Surrogate-model predictions for possibly hypothetical materials

PbHf0.75Ge0.25O3/KTa0.75Nb0.25O3 on BiGa0.75In0.25O3(001) by an ML model of a dielectric-dependent hybrid+SOC (remark: this method failed a lab check) => hole barrier from the first layer into the second 1.04 eV
BaZrO3/Ba0.5Sr0.5GeO3 heterojunction (substrate: SrZr0.75Sn0.25O3(001)) by an ML model of a dielectric-dependent hybrid+SOC (remark: this method failed a lab check) => hole barrier from the first layer into the second -0.67 eV
β-In0.5Ga1.5O3/β-Al0.5Ga1.5O3 heterojunction (substrate: β-Ga2O3(001)) by an ML model of a dielectric-dependent hybrid+SOC (remark: this method failed a lab check) => hole barrier from the first layer into the second 0.10 eV
β-Al0.25In0.25Ga1.5O3/β-Al0.75Ga1.25O3 heterojunction (substrate: β-Al1.25Ga0.75O3(010)) by an ML model of a dielectric-dependent hybrid+SOC (remark: this method failed a lab check) => hole barrier from the first layer into the second 0.06 eV
BaSn0.5Ge0.5O3/NaTaO3 heterojunction (substrate: BaTi0.5Ge0.5O3(001)) by an ML model of a dielectric-dependent hybrid+SOC (remark: this method failed a lab check) => hole barrier from the first layer into the second 0.12 eV
BiGaO3/LaAl0.5Sc0.5O3 heterojunction (substrate: AgTaO3(001)) by an ML model of a dielectric-dependent hybrid+SOC (remark: this method failed a lab check) => hole barrier from the first layer into the second 1.00 eV
β-Al0.25Ga1.75O3/β-Ga2O3 heterojunction (substrate: β-Al0.5Ga1.5O3(010)) by an ML model of a dielectric-dependent hybrid+SOC (remark: this method failed a lab check) => hole barrier from the first layer into the second 0.03 eV
PbTiO3/PbHf0.25Ti0.75O3 heterojunction (substrate: LSAT(001)) by an ML model of a dielectric-dependent hybrid+SOC (remark: this method failed a lab check) => hole barrier from the first layer into the second 0.06 eV
KTaO3/CaZrO3 on K0.5Ag0.5TaO3(001) by an ML model of a dielectric-dependent hybrid+SOC (remark: this method failed a lab check) => hole barrier from the first layer into the second 0.24 eV
KTaO3/Ba0.5Pb0.5TiO3 heterojunction (substrate: LaScO3(001)) by an ML model of a dielectric-dependent hybrid+SOC (remark: this method failed a lab check) => hole barrier from the first layer into the second -0.72 eV
β-Al0.25Ga1.75O3/β-Al0.75In0.5Ga0.75O3 heterojunction (substrate: β-Al1.5Ga0.5O3(−201)) by an ML model of a dielectric-dependent hybrid+SOC (remark: this method failed a lab check) => hole barrier from the first layer into the second -0.39 eV
LaScO3/LaSc0.5In0.5O3 heterojunction (substrate: LaYO3(001)) by an ML model of a dielectric-dependent hybrid+SOC (remark: this method failed a lab check) => hole barrier from the first layer into the second -0.01 eV
PbHf0.25Ti0.75O3/PbSnO3 on BaZrO3(001) by an ML model of a dielectric-dependent hybrid+SOC (remark: this method failed a lab check) => hole barrier from the first layer into the second 0.40 eV
SrSnO3/YScO3 heterojunction (substrate: SrTiO3(001)) by an ML model of a dielectric-dependent hybrid+SOC (remark: this method failed a lab check) => hole barrier from the first layer into the second -0.87 eV
CaZrO3/Sr0.5Pb0.5TiO3 heterojunction (substrate: CaZrO3(001)) by an ML model of a dielectric-dependent hybrid+SOC (remark: this method failed a lab check) => hole barrier from the first layer into the second -1.50 eV
β-Al0.5In0.5GaO3/β-AlIn0.5Ga0.5O3 heterojunction (substrate: β-Al0.75Ga1.25O3(001)) by an ML model of a dielectric-dependent hybrid+SOC (remark: this method failed a lab check) => hole barrier from the first layer into the second 0.20 eV
BiSc0.5In0.5O3/YSc0.5Lu0.5O3 on KTaO3(001) by an ML model of a dielectric-dependent hybrid+SOC (remark: this method failed a lab check) => hole barrier from the first layer into the second 0.58 eV
β-Al0.25In0.25Ga1.5O3/β-Al0.75In0.5Ga0.75O3 heterojunction (substrate: β-Al1.5In0.5O3(001)) by an ML model of a dielectric-dependent hybrid+SOC (remark: this method failed a lab check) => hole barrier from the first layer into the second -0.09 eV
LaScO3/KTaO3 on Sr0.5Pb0.5ZrO3(001) by an ML model of a dielectric-dependent hybrid+SOC (remark: this method failed a lab check) => hole barrier from the first layer into the second -0.15 eV
CaSnO3/BiAl0.75Sc0.25O3 heterojunction (substrate: SrTiO3(001)) by an ML model of a dielectric-dependent hybrid+SOC (remark: this method failed a lab check) => hole barrier from the first layer into the second -1.52 eV
β-Al0.25In0.5Ga1.25O3/β-Al0.75In0.5Ga0.75O3 heterojunction (substrate: β-Ga2O3(001)) by an ML model of a dielectric-dependent hybrid+SOC (remark: this method failed a lab check) => hole barrier from the first layer into the second 0.08 eV
K0.5Na0.5NbO3/YAl0.75Sc0.25O3 heterojunction (substrate: La0.5Bi0.5ScO3(001)) by an ML model of a dielectric-dependent hybrid+SOC (remark: this method failed a lab check) => hole barrier from the first layer into the second 0.31 eV
PbSnO3/PbSn0.75Ti0.25O3 heterojunction (substrate: La0.5Bi0.5ScO3(001)) by an ML model of a dielectric-dependent hybrid+SOC (remark: this method failed a lab check) => hole barrier from the first layer into the second -0.12 eV
YLuO3/Sr0.5Pb0.5HfO3 heterojunction (substrate: YLuO3(001)) by an ML model of a dielectric-dependent hybrid+SOC (remark: this method failed a lab check) => hole barrier from the first layer into the second -0.18 eV
Ca0.5Pb0.5SnO3/KSbO3 on Ba0.5Pb0.5ZrO3(001) by an ML model of a dielectric-dependent hybrid+SOC (remark: this method failed a lab check) => hole barrier from the first layer into the second 0.64 eV
β-Ga2O3/β-AlIn0.25Ga0.75O3 heterojunction (substrate: β-Al0.5Ga1.5O3(001)) by an ML model of a dielectric-dependent hybrid+SOC (remark: this method failed a lab check) => hole barrier from the first layer into the second 0.11 eV
β-Al0.75Ga1.25O3/β-AlGaO3 heterojunction (substrate: β-Al0.25Ga1.75O3(−201)) by an ML model of a dielectric-dependent hybrid+SOC (remark: this method failed a lab check) => hole barrier from the first layer into the second 0.08 eV
PbSn0.75Ti0.25O3/SrZrO3 heterojunction (substrate: SrTiO3(001)) by an ML model of a dielectric-dependent hybrid+SOC (remark: this method failed a lab check) => hole barrier from the first layer into the second 1.09 eV
SrTiO3/PbSn0.5Ti0.5O3 heterojunction (substrate: AgTaO3(001)) by an ML model of a dielectric-dependent hybrid+SOC (remark: this method failed a lab check) => hole barrier from the first layer into the second -0.63 eV
SrSnO3/BiGaO3 heterojunction (substrate: SrTiO3(001)) by an ML model of a dielectric-dependent hybrid+SOC (remark: this method failed a lab check) => hole barrier from the first layer into the second -1.66 eV
KTa0.25Nb0.75O3/LaAl0.5Ga0.5O3 heterojunction (substrate: Ba0.5Pb0.5TiO3(001)) by an ML model of a dielectric-dependent hybrid+SOC (remark: this method failed a lab check) => hole barrier from the first layer into the second -0.05 eV
BaZr0.25Ti0.75O3/BiGaO3 heterojunction (substrate: PbHfO3(001)) by an ML model of a dielectric-dependent hybrid+SOC (remark: this method failed a lab check) => hole barrier from the first layer into the second -0.67 eV